Estimates, from a fitted model

Columns: ML-estimated energy of formation [eV/atom]; ML-estimated bulk modulus [gigapascals]
lanthanum oxide (La$_{2}$O$_{2}$) -3.1 129
triclinic ZnS$_{2}$O$_{7}$ (P$\bar{1}$, triclinic) -1.6 36.2
copper telluride (Cu$_{5}$Te$_{3}$) -0.15 70
NdSm$_{3}$ intermetallic -0.05 35.8
copper palladium oxide (Cu$_{2}$Pd$_{3}$O$_{8}$) -0.54 126
AgIO$_{2}$ -0.32 45.1
vanadium cadmium oxide (V$_{2}$Cd$_{4}$O$_{9}$) -1.9 103
NbAl$_{1.51}$Cu$_{0.49}$ intermetallic -0.46 158
potassium cobalt selenide (K$_{2}$CoSe$_{2}$) -1.0 22.8
Ni$_{50}$Nb$_{35}$Hf$_{15}$ intermetallic -0.31 191
SeTeO5 -0.9 37.0
chromium cobalt copper sulfide (Cr$_{0.08}$Co$_{1.99}$Cu$_{0.92}$S$_{4}$) -0.51 113
K$_{6}$Ga$_{2}$H$_{8}$NF$_{17}$ -2.4 24.1
hexagonal Se$_{5}$Sn$_{3}$ (P6$_{3}$/mcm, hexagonal) -0.42 32.6
C2/c Eu2Te3O12 -1.9 104
V$_{7}$Co intermetallic -0.11 181